# Neural-network predictions for materials that may not exist (not simulated directly)

At the ML-DFT-HSE06 level, LiHgGaF$_{6}$ (space group #14) shows a predicted band gap of 4.69 eV.

According to ML-DFT-r2SCAN, YPd$_{2}$GaMg (space group #2) has a plasma frequency of 4.20 eV.